crystal & symmetry & system & theory & remark & result \\
\hline
tetragonal Cd$_{8}$GaMg$_{2}$ & P4/mmm & (113) face & ML-r2SCAN meta-GGA & - & work function 3.98 eV \\
tetragonal PbBaS$_{4}$ & I4 & - & ML-HSE06 hybrid DFT & - & electronic permittivity 6.30 \\
orthorhombic Zr$_{6}$Fe$_{5}$Si & Immm & (001) face & ML-r2SCAN meta-GGA & - & surface energy 1.87 J/m² \\
In$_{0.6875}$Al$_{0.3125}$P/In$_{0.1875}$Al$_{0.8125}$As$_{0.375}$Sb$_{0.625}$ heterostructure, (001) orientation, at the in-plane lattice constant of InP & - & - & ML-HSE06+SOC & this method failed a lab check & electron barrier from the first layer into the second 0.24 eV \\
trigonal B$_{3}$C$_{2}$N$_{5}$ & P3m1 & - & ML-DD-r2SCANH & - & estimated band gap 2.33 eV \\
Ga2GeO5 & Pnma & (010) surface & ML-r2SCAN meta-GGA & - & ionization potential 8.10 eV \\
orthorhombic aluminum titanate & Iba2 & - & ML-r2SCAN meta-GGA & - & hole mass 1.92 m_e \\
hexagonal hafnium & P6$_{3}$/mmc & dilute limit of Mn doping & ML-r2SCAN meta-GGA & - & heat of solution from its element 0.42 eV \\
CuZrO3 & P21/c & interstitial Zr & ML-DD-RSH-CAM & further charges may be stable & transition level above valence band (+1/0) 3.67 eV \\
orthorhombic Pd$_{2}$GeAs & Pmn2$_{1}$ & (101) face & ML-r2SCAN meta-GGA & - & surface energy 0.88 J/m² \\
triclinic In$_{4}$Sn$_{3}$O$_{12}$(01$\bar{1}$)/orthorhombic InGaN$_{2}$(010) [wurtzite (10-10)] stack & - & - & ML-r2SCAN+rVV10 & this method failed a lab check & work of separation 1.88 J/m² \\
amorphous SiO2/HfO2 with an oxide layer of 50% Ce and 50% Yb & - & - & ML-r2SCAN meta-GGA & a learned potential made the glass; this method failed a lab check; the HfO2 is largely crystalline & threshold shift -0.345 V \\
tetragonal Zn$_{6}$P$_{3}$N & P4$_{2}$/nmc & neutral N vacancy (V$_{N}$), N-rich conditions & ML-r2SCAN meta-GGA & - & formation energy 1.60 eV \\
amorphous 43K$_{2}$O–22.3Al$_{2}$O$_{3}$–24.8MgO–9.9SiO$_{2}$ (mol%) & - & - & ML-r2SCAN with HSE06's shift & a learned potential made the glass; this method failed a lab check & estimated Tauc gap 4.28 eV \\
fcc Al(100)/defect chalcopyrite ZnIn$_{2}$Se$_{4}$(001) stack, fit 2 & - & - & ML-r2SCAN+rVV10 & this method failed a lab check & work of separation 0.91 J/m² \\
cubic cesium oxide & Fm$\bar{3}$m & (110) face & ML-r2SCAN meta-GGA & - & surface energy 0.18 J/m² \\
amorphous As$_{33}$Ta$_{17}$Se$_{50}$ & - & - & ML-r2SCAN+rVV10 & a learned potential made the glass & Young's modulus 25.6 GPa \\
W3O6(BO3)2 & P-3 & - & ML-DFT (PBEsol) & - & estimated band gap 1.86 eV \\
Cu5Al5SiO12 & Pm & at 300 K & ML-r2SCAN+U & - & isotopically pure lattice thermal conductivity 19.4 W/(m K) \\
NaSbO$_{3}$/Ca$_{0.5}$Pb$_{0.5}$Hf$_{0.75}$Ti$_{0.25}$O$_{3}$ heterostructure, (001) orientation, at the in-plane lattice constant of SrTiO$_{3}$ & - & - & an ML model of a dielectric-dependent hybrid+SOC & this method failed a lab check & electron barrier from the first layer into the second 2.01 eV \\
monoclinic ThBaCs$_{2}$S$_{4}$ & P2/m & 300 K & ML-r2SCAN+rVV10 & - & isotopically pure lattice thermal conductivity 1.88 W/(m K) \\
tetragonal Y$_{14}$Ge$_{3}$Te$_{6}$As$_{3}$S$_{6}$ & P4/nmm & - & ML-HSE06 hybrid DFT & - & estimated band gap 0.00 eV \\
amorphous La52Si27Sc21 oxide & - & - & an ML model of a learned potential & - & density 4.96 g/cm³ \\
La(001) on ZrSi2(001) (C49 structure) & - & - & ML-r2SCAN+rVV10 & this method failed a lab check & work of separation 2.66 J/m² \\
monoclinic BiHSe$_{2}$O$_{6}$ & Cc & H self-interstitial (H$_{i}$), at the chemical potential limit most favorable to the defect & ML-r2SCAN+rVV10 with HSE06 band edges & further charges may be stable & formation energy with Fermi level in mid gap 0.90 eV \\
amorphous Ge35As31Se28Te6 & - & - & ML-r2SCAN+rVV10 & a learned potential made the glass & density 4.84 g/cm³ \\
amorphous 79.5WO$_{3}$–12Nb$_{2}$O$_{5}$–8.4Al$_{2}$O$_{3}$ (mol%) & - & - & ML-r2SCAN+rVV10 & a learned potential made the glass & formation energy -2.41 eV/atom \\
triclinic Al$_{3}$Y$_{2}$Rb$_{6}$SbP$_{6}$ & P$\bar{1}$ & - & ML-HSE06 hybrid DFT & - & estimated band gap 1.54 eV \\
BL ZrGa$_{5}$ & - & - & ML-r2SCAN+rVV10 & this method failed a lab check & work of separation 0.400 J/m² \\
orthorhombic Zr$_{4}$SeS$_{3}$ & Cmmm & - & ML-r2SCAN+rVV10 & - & shear modulus 53 GPa \\
rhombohedral Ga$_{5}$Al$_{3}$B$_{8}$O$_{24}$ & R$\bar{3}$ & neutral O vacancy (V$_{O}$), O-rich conditions & ML-r2SCAN meta-GGA & - & formation energy 6.17 eV \\
cubic Gd$_{2}$Ca$_{3}$Ge$_{3}$O$_{12}$ & Ia$\bar{3}$d & - & ML-r2SCAN meta-GGA & - & bulk modulus 115 GPa \\